Estimates from a network trained on simulations for materials that may not exist (not first-principles results):

orthorhombic ThGaFe2Si3 (Cmmm) was studied in ML-r2SCAN, where its daylight through a 10 nm film equals 23.3 %.
Within ML-r2SCAN, tetragonal Mg4TaRh5 (P4/mmm) is found to have a daylight through a 10 nm film of 29.5 %.
orthorhombic Ba3SbS4 (Cmmm) was studied in ML-r²SCAN+rVV10, where its daylight through a 10 nm film equals 79.9 %.
orthorhombic Co3W2Mo3 (Pmmm) was studied in ML-r2SCAN, where its daylight through a 10 nm film equals 12.2 %.
tetragonal Al3GaFe3Ru (P4/mmm) was studied in ML-r2SCAN, where its daylight through a 10 nm film equals 24.5 %.
Within ML-r2SCAN, cubic LaIrZn2 (Pm-3m) is found to have a daylight through a 10 nm film of 27.0 %.
Ba2TiPt2 (Immm) was studied in ML-r2SCAN, where its daylight through a 10 nm film equals 34.0 %.
Within ML-r2SCAN, hexagonal Y3AgAl3Ge2 (P-62m) is found to have a daylight through a 10 nm film of 19.3 %.
V2Cr4Ir3Au3 (Pmm2) was studied in ML-r2SCAN, where its daylight through a 10 nm film equals 14.7 %.
tetragonal Ca2PdNi3Ge4 (P-4m2) was studied in ML-r2SCAN, where its daylight through a 10 nm film equals 40.2 %.
rhombohedral YZn3 (R-3m) was studied in ML-r2SCAN, where its daylight through a 10 nm film equals 28.4 %.
Within ML-r2SCAN, hexagonal HfPtZn (P-62m) is found to have a daylight through a 10 nm film of 21.4 %.
tetragonal MgCu2Al2 (I4/mmm) was studied in ML-r2SCAN, where its daylight through a 10 nm film equals 18.9 %.
Within ML-r2SCAN, cubic MnFe4Rh (F-43m) is found to have a daylight through a 10 nm film of 17.9 %.
BaIn3Ni3Au2 (Pa-3) was studied in ML-r2SCAN, where its daylight through a 10 nm film equals 27.7 %.
orthorhombic Sc4InCu5Ni8 (Imm2) was studied in ML-r2SCAN, where its daylight through a 10 nm film equals 25.2 %.
Within ML-r2SCAN, trigonal Sr3Rh2Pt2As4 (P-3m1) is found to have a daylight through a 10 nm film of 43.2 %.
monoclinic Y6BTe5 (C2/m) was studied in ML-r²SCAN+rVV10, where its daylight through a 10 nm film equals 57.2 %.
Within ML-r2SCAN, orthorhombic Tm20Zn3Ir9 (Cmce) is found to have a daylight through a 10 nm film of 25.9 %.
Within ML-r2SCAN, tetragonal Ta3Nb12Mo (P4/mmm) is found to have a daylight through a 10 nm film of 21.7 %.
orthorhombic Sr4Mg3Ti2Au2 (Immm) was studied in ML-r2SCAN, where its daylight through a 10 nm film equals 37.4 %.
hexagonal BiRu4Rh2O14 (P63mc) was studied in ML-r2SCAN, where its daylight through a 10 nm film equals 52.6 %.
Ag9BiTe12Cl2 (Pmn21) was studied in ML-r2SCAN, where its daylight through a 10 nm film equals 42.6 %.
Within ML-r2SCAN, monoclinic K3Mg7Rh4 (C2/m) is found to have a daylight through a 10 nm film of 33.1 %.
orthorhombic ErIrGe4 (Cmcm) was studied in ML-r2SCAN, where its daylight through a 10 nm film equals 18.4 %.
Within ML-r2SCAN, tetragonal Hf3ZrTa4Si4 (P4/nmm) is found to have a daylight through a 10 nm film of 21.5 %.
Within ML-r2SCAN, rhombohedral PdZn8In3 (R3m) is found to have a daylight through a 10 nm film of 12.3 %.
Within ML-r2SCAN, orthorhombic YAu2Si (Pnma) is found to have a daylight through a 10 nm film of 21.1 %.
Within ML-r2SCAN, monoclinic La4RuCu3 (Pm) is found to have a daylight through a 10 nm film of 23.4 %.
Within ML-r2SCAN, orthorhombic Sr4ZnGa3 (Pmm2) is found to have a daylight through a 10 nm film of 41.3 %.
tetragonal Y2AgGe2 (P4/mbm) was studied in ML-r2SCAN, where its daylight through a 10 nm film equals 29.1 %.
cubic TiFePdAu (F-43m) was studied in ML-r2SCAN, where its daylight through a 10 nm film equals 24.6 %.